Source of all values: a machine-learned model estimating the named method's output, not calculations or measurements. Some random noise has been added.

ML-r2SCAN+rVV10 predicts the relaxed separation energy per unit area for an overlayer of Au(111) on TiSi2(010) (C49 structure) with S at a coverage of 0.56 ML at the buried interface (remark: this method has passed no lab check, and failed one on pairs that react) to be 0.3 J/m².
The value we adopt for the ML-r2SCAN relaxed work of separation (impurity left on the energetically preferred surface) of the W(110)-on-HfC(001) (rock salt structure) interface carrying an amount of N equivalent to 0.42 ML (remark: not checked against measurements) is 1.93 J/m².
In the case of hafnon, HfSiO4 with substitutional Al on the Si site sitting right next to Ti on the Si sublattice (remark: all defects neutral), the defect-defect binding energy from ML-HSE06 is 0.72 eV.
Entry for SiGe (F-43m) with Cr substituting for Ge sitting right next to In substituting for Ge: ML-HSE06 defect-pair binding energy (all species neutral, positive for attraction) = about 0.51 eV.
The pair binding energy (neutral charge states, negative if unbound) that ML-HSE06 assigns to the nearest-neighbour pair of substitutional Te on the Se site and an added Cl atom on top of the layer in monolayer WSe2 is 1.05 eV.
The ML-HSE06 data give the pair binding energy (energy of the isolated neutral defects minus that of the neutral pair) for an extra Ag atom between lattice sites and an interstitial H atom side by side in bixbyite Sc2O3 as 0.8 eV.
Method: ML-HSE06; property: binding energy (energy released when two neutral defects form a neutral pair); structure: Sc on the Ge sublattice and a single F atom replacing Ge on neighbouring sites in SiGe; value: 2.77 eV.
ML-r2SCAN | interstitial F at the boundary between SiGe(110) and a film of TiSi (FeB type) (remark: an idealized interface) | energy of segregation (dopant at the optimal interface site minus dopant in the semiconductor) | -1.31 eV
